Predictions of a model fitted to DFT for known or invented materials.

Q: What does ML-r2SCAN+rVV10 shifted to the HSE06 gap give for LiInI4 (I-4, #82)?
A: The refractive index at a wavelength of 589 nm is 2.12.

Task: estimate the ML-r2SCAN+rVV10 shifted to the HSE06 gap result for Rb2NaInSb2 (Ibam, #72).
Answer: refractive index at a wavelength of 589 nm 3.60